Rough figures, taken from calculations and perturbed at random.

Q: What is the approximate r²SCAN with HSE06 band edges φ$_{Bn}$ for NiSi on β-Ga2O3(010) (remark: this method failed its lab check)? A: about 0.01 eV.
For a system consisting of the PtSn$_4$–Ge(110) interface (remark: this method failed its lab check), the approximate r²SCAN with HSE06 band edges φ$_{Bn}$ is about 0.8 eV.
The entry for the MoRh$_3$–6H-SiC(0001) interface (remark: this method failed its lab check) records the approximate r²SCAN with HSE06 band edges φ$_{Bn}$ as about 1.76 eV.
Property: φ$_{Bn}$; system: a Zr$_3$Al$_3$C$_5$(0001)/rhombohedral MoS$_2$(0001) stack (remark: this method failed a lab check: a barrier's change between two metals on one substrate); approximate r²SCAN+rVV10 with HSE06 band edges value: about 0.31 eV.
Result for a FeNi(101)/Ge$_2$Sb$_2$Te$_5$(0001) stack (remark: this method failed a lab check: a barrier's change between two metals on one substrate), approximate r²SCAN+rVV10 with HSE06 band edges level, φ$_{Bn}$: 0.2 eV.
Approximate r²SCAN+rVV10 with HSE06 band edges puts the φ$_{Bn}$ for a Rh(111)/MgF$_2$(101) stack (remark: this method failed a lab check: a barrier's change between two metals on one substrate) at about 3.6 eV.
The approximate r²SCAN with HSE06 band edges number for the φ$_{Bn}$ of the Sb–GaN(000$\bar{1}$) interface (remark: this method failed its lab check) is 0.7 eV.
Approximate r²SCAN+rVV10 with HSE06 band edges φ$_{Bn}$ for a CrB$_4$(101)/AlGaAs$_2$(001) [zincblende (100)] stack (remark: this method failed a lab check: a barrier's change between two metals on one substrate): 0.78 eV.
For reference, the approximate r²SCAN with hybrid band edges conduction band offset (Y$_1$O$_{1.09}$N$_{0.27}$ minus Si) for amorphous Y1O1.09N0.27 on Si (remark: a learned potential made the glass; this method failed its lab check) is about 1.15 eV.
